Estimated by a model fitted to DFT

When Ti5Se4(110)/PtAl(100) is calculated with ML-r²SCAN+rVV10, the interface separation energy is 1.45 J m⁻².

When R-3 Pd20Te7(01-12) on Pm-3m KMgF3(100) is calculated with ML-r²SCAN+rVV10 (remark: this method failed a lab check: work of separation), the interface separation energy is 0.45 J m⁻².

When hexagonal NbN(10-10)/SrGa4(112) is calculated with ML-r²SCAN+rVV10, the interface separation energy is 1.45 J m⁻².

When Fd-3m YNi2(100) on Cmcm CrB(111) is calculated with ML-r²SCAN+rVV10, the interface separation energy is 3.84 J m⁻².

We ran ML-r²SCAN+rVV10 on I4/mcm SrS2(001) on F-43m YNiSb(110) and found that its interface separation energy is 2.47 J m⁻².

We ran ML-r²SCAN+rVV10 on Er2O2Se(0001)/MgV2O6(001) and found that its interface separation energy is 1.04 J m⁻².

We ran ML-r²SCAN+rVV10 on NbO(100)/Co2Al9(001) and found that its interface separation energy is 3.66 J m⁻².

When LaH2(111)/InGaO3(10-10) is calculated with ML-r²SCAN+rVV10 (remark: this method failed a lab check: work of separation), the interface separation energy is 1.79 J m⁻².

When P-3m1 CaMg2N2(0001) on Cccm SrGa2Te4(010) is calculated with ML-r²SCAN+rVV10, the interface separation energy is 0.62 J m⁻².

When Fm-3m Pt(111) on I4/mmm TiAl3(001) is calculated with ML-r²SCAN+rVV10, the interface separation energy is 5.18 J m⁻².

When MoP(10-10)/Sr3SnO(100) is calculated with ML-r²SCAN+rVV10, the interface separation energy is 2.11 J m⁻².

When Mo3Si(111)/Pd(111) is calculated with ML-r²SCAN+rVV10, the interface separation energy is 4.56 J m⁻².

We ran ML-r²SCAN+rVV10 on TmTl(100)/MgAl2C2(10-11) (remark: this method failed a lab check: work of separation) and found that its interface separation energy is 1.97 J m⁻².

When P63mc Ru7B3(10-10) on R-3c Ga2O3(10-11) is calculated with ML-r²SCAN+rVV10 (remark: this method failed a lab check: work of separation), the interface separation energy is 2.39 J m⁻².

When Ga4GeO8(001)/KAuO2(010) is calculated with ML-r²SCAN+rVV10, the interface separation energy is 0.48 J m⁻².

When Fm-3m Cu(111) on P-3m1 BaMg2As2(10-11) is calculated with ML-r²SCAN+rVV10 (remark: this method failed a lab check: work of separation), the interface separation energy is 1.19 J m⁻².

We ran ML-r²SCAN+rVV10 on Ti2AlN(0001)/NiSi3P4(100) (remark: this method failed a lab check: work of separation) and found that its interface separation energy is 3.57 J m⁻².

We ran ML-r²SCAN+rVV10 on Au(001) deposited on RuO2(110) (remark: this method has passed no lab check, and failed one on pairs that react) and found that its work of interfacial separation per unit area is 1.35 J m⁻².

When Ba(110) on PdSi(111) (MnP structure) is calculated with ML-r²SCAN+rVV10 (remark: this method has passed no lab check, and failed one on pairs that react), the work of interfacial separation per unit area is 2.12 J m⁻².

When BaSb2O6(11-20)/Ca4As2O(001) is calculated with ML-r²SCAN+rVV10, the interface separation energy is 1.29 J m⁻².

When TmAu(100)/Ni3Sn4(20-1) is calculated with ML-r²SCAN+rVV10, the interface separation energy is 2.81 J m⁻².

We ran ML-r²SCAN+rVV10 on P63/mmc Ti2GaN(0001) on P-3m1 Mg3Sb2(0001) (remark: this method failed a lab check: work of separation) and found that its interface separation energy is 2.81 J m⁻².

We ran ML-r²SCAN+rVV10 on Sm(0001)/NiSi2(111) and found that its interface separation energy is 3.57 J m⁻².

When VB2(10-11)/Ti2GaC(0001) is calculated with ML-r²SCAN+rVV10, the interface separation energy is 4.72 J m⁻².

When cubic ZnS(100)/CoAsS(010) is calculated with ML-r²SCAN+rVV10, the interface separation energy is 0.93 J m⁻².

When ferroelectric orthorhombic HfO2(100)/ferroelectric orthorhombic ZrO2(110) is calculated with ML-r²SCAN+rVV10, the interface separation energy is 2.37 J m⁻².

When LiO(0001)/B6As(01-12) is calculated with ML-r²SCAN+rVV10, the interface separation energy is 1.25 J m⁻².

We ran ML-r²SCAN+rVV10 on P63/mmc Ru(0001) on I4/mcm V5Si3(100) and found that its interface separation energy is 5.28 J m⁻².

When Pm-3m BaNbO3(100) on Pnma SrZrO3(010) is calculated with ML-r²SCAN+rVV10 (remark: this method failed a lab check: work of separation), the interface separation energy is 2.86 J m⁻².

When Ag(100)/SrGa4(103) is calculated with ML-r²SCAN+rVV10, the interface separation energy is 1.62 J m⁻².

When Ta6S(100)/ScAlO3(001) is calculated with ML-r²SCAN+rVV10 (remark: this method failed a lab check: work of separation), the interface separation energy is 2.1 J m⁻².

When Tc(0001)/Sc2C(0001) is calculated with ML-r²SCAN+rVV10, the interface separation energy is 3.88 J m⁻².